Estimates for ideal, clean interfaces

[ML-estimated r2SCAN+rVV10] TiSi2(001) (Fddd)/α-Mg3Sb2(0001) (remark: this method failed a lab check: work of separation): work of separation per unit area = 1.6 J/m^2
[ML-estimated r2SCAN+rVV10] orthorhombic BaMgF4(010)/tetragonal PbTiO3(100): work of separation per unit area = 1.13 J/m^2
[ML-estimated r2SCAN+rVV10] Ti(0001) on Na2O(110) (antifluorite type) (remark: this method failed a lab check: a work of adhesion's change between two substrates): interface separation energy = 2.03 J/m^2
[ML-estimated r2SCAN+rVV10] cubic ThN(100)/hexagonal SrCuAs(10-10) (remark: this method failed a lab check: work of separation): work of separation per unit area = 1.41 J/m^2